{"compound": "barium beryllium tin sulfide BaBe2SnS4", "space_group": "P4/m, No. 83", "method": "ML-r²SCAN", "frequency of the highest longitudinal optical (LO) mode at the Γ point [cm-1]": 601}
{"compound": "CsRbCeF6", "space_group": "P-31c", "method": "ML-r²SCAN", "frequency of the highest longitudinal optical (LO) mode at the Γ point [cm-1]": 486}